Na(110)/Si-ended La₂SiO₅(010) (X1 oxyorthosilicate structure) / ML-r2SCAN+rVV10 (remark: this method failed a lab check) / ideal work of separation 0.5 J/m2
triclinic C₂₀H₁₄Br₄N₆S₆ (space group P1̄, No. 2) / ML-r2SCAN+rVV10 / electron effective mass 5 m_e
Na(110) on Ta2Si(101) (CuAl2 structure) / ML-r2SCAN+rVV10 (remark: this method failed a lab check) / ideal work of separation 1.4 J/m2
triclinic TlS₃Br (space group P1̄, No. 2) / ML-HSE06 / estimated band gap 2.4 eV